Calculated results with some random noise added

1. monoclinic HfO2, complex of S replacing an O atom and a W atom occupying a Hf site: approximate HSE06 (remark: S_O–W_Hf(+8) may not be converged; S_O–W_Hf(+6) may not be converged; the host may rearrange around S_O–W_Hf(+6); the host may rearrange around S_O–W_Hf(+8); a level of S_O–W_Hf may be missing) transition level above valence band (+8/+6) 0.53 eV